Estimated by a model fitted to DFT

The -1 state of interstitial As atoms in C (diamond-cubic) was studied in estimated HSE06, where its migration barrier equals 5.17 eV. Within surrogate r2SCAN, N_i in the -2 charge state in CdTe (zinc-blende) is found to have a migration barrier of 1.06 eV. Lu at a site normally held by Zn as a nearest neighbour of Ba on the Zn sublattice in zincite (ZnO) was studied in ML-estimated HSE06, where its neutral binding energy equals 0.05 eV. A complex of Al in place of one Si atom and F replacing a C atom in 4H-SiC in P63mc was studied in ML-HSE06, where its binding energy (positive if they attract) (Fermi level at the conduction band's bottom) equals 0.99 eV. The 1NN complex of the Cl_i defect with an extra Mn atom between lattice sites in diamond cubic Si was studied in ML-HSE06, where its energy released by the reaction Cl_i(+1) + Mn_i(+1) → Cl_i–Mn_i(+2) equals 0.53 eV. Within ML-predicted HSE06, a Co_i interstitial beside substitutional Na on the Al sublattice in α-Al2O3 is found to have a pair binding energy at total charge 0 of 2.28 eV. Within estimated HSE06, the 1NN complex of a single O interstitial with the Cu interstitial in zinc-blende BN (remark: shallow levels aren't counted) is found to have a +1/-1 thermodynamic level (from VBM) of 3.47 eV. The interstitial C atom carrying total charge +2 in α-quartz SiO2 was studied in ML-predicted r2SCAN, where its activation energy for migration equals 1.25 eV. A vacancy of N next to a vacancy of N in wurtzite GaN in P63mc was studied in ML-estimated HSE06 (remark: shallow levels aren't counted), where its +2/+1 level, VBM-referenced equals 2.4 eV. Within surrogate HSE06, a complex of the Br_O substitutional defect and the As_O substitutional defect at nearest-neighbour separation in monoclinic HfO2 is found to have a charge-conserving binding energy for As_O(-1) + Br_O(+1) → As_O–Br_O(0) of 0.73 eV. Within estimated HSE06, a nearest-neighbor pair of an extra, interstitial Ni atom and substitutional Mg on the Ga sublattice in zinc-blende GaAs is found to have a binding energy (positive if they attract) (Mg_Ga(-1) + Ni_i(0) → Mg_Ga–Ni_i(-1)) of 0.22 eV. Within ML-HSE06, the Ga_Te substitutional defect paired with Mo on the Zn sublattice at nearest-neighbour distance in zinc-blende ZnTe is found to have a binding energy for all-neutral constituents of 1.02 eV. Within ML-HSE06, Mg occupying one Sn site and the La_Sn substitutional defect side by side in rutile SnO2 (remark: shallow levels aren't counted) is found to have a transition level above valence band (-1/-2) of 1.74 eV. Within ML-HSE06, the 1NN complex of a vacancy on the Si sublattice with Mn occupying one Si site in β-Si3N4 is found to have a binding energy (positive if they attract) (Fermi level at the conduction band's bottom) of -2.31 eV. Li at an interstitial site and one O atom in an interstitial position on neighbouring sites in bixbyite Y2O3 was studied in ML-HSE06, where its reaction energy gain for Li_i(+1) + O_i(0) → Li_i–O_i(+1) equals 0.13 eV. The first-neighbour pair formed by Ga at a site normally held by O and one H atom in an interstitial position in zircon-type HfSiO4 was studied in ML-predicted HSE06 (remark: shallow levels aren't counted), where its location of ε(+6/+4) above the valence band edge equals 1.34 eV.